Task: estimate the ML-DFT-r2SCAN result for the (11-20) surface of Zr2Be6Cr3Pd3Ru [P63/mmc].
Answer: work function φ 4.26 eV

Q: What does ML-DFT-PBEsol give for the (11-20) surface of Cd3RhO6 [R-3]?
A: The work function φ is 5.47 eV.

Q: What does ML-DFT-r2SCAN give for the (100) Zn<sub>5</sub>Al<sub>10</sub>Mg<sub>6</sub> surface [Pnma, orthorhombic]?
A: The work function φ is 4.01 eV.

Task: estimate the ML-DFT-r2SCAN result for the (221) CoFeVSi surface [F-43m, cubic].
Answer: work function φ 4.22 eV